crystal; symmetry; case; theory; remark; result
orthorhombic rubidium metatitanate(110) surface; No. 63; -; ML-r2SCAN; -; ionisation energy 3.5 eV
orthorhombic Ca2VO4Cl; No. 19; -; ML-r2SCAN; -; static dielectric constant ε_0 10
amorphous SiO2/HfO2 stack with an oxide layer whose cations are 50% tin and 50% vanadium; -; -; ML-r2SCAN; "a learned potential made the glass; this method failed a lab check; the HfO2 is largely crystalline"; change in threshold voltage -0.14 V
Ca2SnZrAs4; P2/m; -; ML-r2SCAN; -; formation energy from the elements -1.0 eV/atom
CaPb2Br6; R-3m; -; ML-HSE06; -; estimated E_gap 3.7 eV
Hf2MoN4; Pnma; -; ML-HSE06; -; estimated E_gap 0.2 eV
RuOsP4; P2/m; -; ML-r2SCAN; -; m_h* 0.5 m0
orthorhombic rubidium phosphate(021) surface; No. 62; from the bulk band edges; ML-r2SCAN; -; ionisation energy 4.2 eV
Os on H-terminated diamond(001); -; -; ML-r2SCAN; -; interfacial energy 3.8 J/m^2
orthorhombic Na4MgSiPdF12(121) surface; No. 44; from the bulk band edges; ML-r2SCAN; -; ionisation energy 6.9 eV
PrTbYb2S6; P21/m; -; ML-r²SCAN+rVV10; 4f levels left out; estimated E_gap 0.0 eV
orthorhombic yttrium(III) telluride(010) surface; No. 71; from the bulk band edges; ML-r²SCAN+rVV10; -; ionisation energy 5.1 eV
TcGePt2S2O12; P21/c; Mo on Tc's site; ML-r²SCAN with HSE06 band edges; further charges may be stable; (0/+) thermodynamic transition level above the valence band edge 1.2 eV
interface of AlGaAs (Al fraction 0.5625) with InGaP (In fraction 0.75), coherently strained to (110)-oriented In0.49Ga0.51As; -; -; ML-HSE06 with spin–orbit coupling; this method failed a lab check; conduction band step from the first layer to the second layer -0.3 eV
cubic magnesium sulfide; No. 225; phosphorus incorporated on the sulfur sublattice; an ML model of the study of a defect (r²SCAN, against HSE06's band edges); further charges may be stable; defect formation enthalpy at mid-gap E_F under the growth conditions most favourable to the defect 0.9 eV
monolayer ZrSe2 on Ni(111); -; -; ML-r²SCAN+rVV10 with HSE06 band edges; this method failed a lab check; Schottky barrier to the conduction band 0.3 eV
Pd/Ga2AsSb(001) interface; -; -; ML-r2SCAN; -; interfacial energy -1.9 J/m^2
amorphous Al56Si44 oxynitride with 40% N; -; -; an ML model of a learned potential; -; mass density (ρ) 2.9 g/cc
orthorhombic dicesium trisulfide; No. 36; -; ML-r²SCAN and r²SCAN+rVV10; -; static dielectric constant ε_0 6.3
monoclinic Ca3In2As4; No. 15; antisite indium on the arsenic sublattice; ML-DD-RSH-CAM; further charges may be stable; (-/0) thermodynamic transition level above the valence band edge 0.5 eV
tetragonal SnTiO2; No. 123; -; ML-r²SCAN+U+rVV10; -; formation energy from the elements -2.3 eV/atom
CsLiCu2Cl4; I222; -; ML-r²SCAN+rVV10; -; formation energy from the elements -1.4 eV/atom
SrSnO3/YInO3 on PbSnO3(001); -; -; an ML model of a dielectric-dependent hybrid with spin–orbit coupling; this method failed a lab check; valence band step from the second layer to the first layer -0.8 eV
Fm-3m Pt(111) on Pna21 CdP2(100); -; -; ML-r²SCAN+rVV10 with HSE06 band edges; this method failed a lab check; Schottky barrier to the conduction band 1.1 eV